Formula; Functional; Remark; Work of separation [J/m²]
Ca3V2O8(11-2)/WO3(001) junction; ML-r2SCAN+rVV10; this method failed a lab check; 0.9
Pbca PdSe2(001) on F-43m GaAs(100); ML-r2SCAN+rVV10; this method failed a lab check; 0.6
SrS(100)/Ca4P2O(001) junction, lattice match 2; ML-r2SCAN+rVV10; this method failed a lab check; 0.7
Sr2Ta2O7(010)/Se(10-10) junction; ML-r2SCAN+rVV10; this method failed a lab check; 0.4
Li(110)/Au(100) junction, lattice match 2; ML-r2SCAN+rVV10; this method failed a lab check; 2.7
hexagonal C(0001)/CuInS2(101) junction; ML-r2SCAN+rVV10; this method failed a lab check; 0.2
BaSnO3(100)/Si(111) junction, lattice match 2; ML-r2SCAN+rVV10; this method failed a lab check; 2.5
SrHfO3(001)/K2UO4(001) junction; ML-r2SCAN+rVV10; this method failed a lab check; 0.8
I-4 ZnIn2Se4(001) on I4/m Ba2CaWO6(001); ML-r2SCAN+rVV10; this method failed a lab check; 1.2
Al(100)/ZrIr3(111) junction; ML-r2SCAN+rVV10; this method failed a lab check; 4.9
Fm-3m Rb2Se(111) on I4/mmm CaO2(001); ML-r2SCAN+rVV10; this method failed a lab check; 0.3
CuAlSe2(110)/AlP(110) junction; ML-r2SCAN+rVV10; this method failed a lab check; 1.8